Values estimated by a neural network for possibly hypothetical materials.

At the ML-r²SCAN level, the (20-23) surface of Zr2Pd3Mg [P63/mmc] shows a surface energy of 1.65 J/m2.

At the ML-r²SCAN level, the (100) surface of HfPtGa6 [C2] shows a surface energy of 0.94 J/m2.

At the ML-r2SCAN+rVV10 level, a monoclinic GaY6Se2S3(10-1) slab [C2/m] shows a surface energy of 0.86 J/m2.

At the ML-r2SCAN+U level, the (111) surface of MgTiVO4 [P4122] shows a surface energy of 1.67 J/m2.

At the ML-r²SCAN level, a tetragonal Bi2Ga3In5Te5(001) slab [P4mm] shows a surface energy of 0.21 J/m2.

At the ML-GGA-PBEsol level, an orthorhombic InTm2Te(010) slab [Cmcm] shows a surface energy of 0.37 J/m2.

According to ML-r²SCAN, an orthorhombic Co5ZrP2(112) slab [Immm] has a surface energy of 2.00 J/m2.

According to ML-r²SCAN, a monoclinic C14H8N2(11-1) slab [P21/c] has a surface energy of 0.08 J/m2.

At the ML-r²SCAN level, the (001) surface of Ti5PtZn2 [P-4m2] shows a surface energy of 2.02 J/m2.

At the ML-r2SCAN+rVV10 level, a tetragonal Cd4MgTe5(102) slab [I-4m2] shows a surface energy of 0.39 J/m2.

According to ML-r²SCAN, a rhombohedral CuCo21TaGe9(0001) slab [R-3m] has a surface energy of 1.50 J/m2.

At the ML-r²SCAN level, a hexagonal Nb6Ba3Si4O26(21-30) slab [P-62m] shows a surface energy of 1.17 J/m2.